At the ML-r²SCAN level, NaSnS2 (space group P-1) shows an electronic permittivity by r2SCAN of 5.37. According to an ML model of an optimally tuned hybrid, ZnSiSb$_{2}$ (space group Cmc2$_{1}$) has an estimated band gap of 0.69 eV. At the ML-r2SCAN with HSE06 band edges level, a film of ScGa$_{2}$ on AlGaN$_{2}$(10$\bar{1}$0) (remark: this method failed a lab check) shows an electron barrier of 1.62 eV. According to ML-r²SCAN, Y8Ni6Ru3 (space group I4/mmm) has a formation energy of -0.31 eV per atom.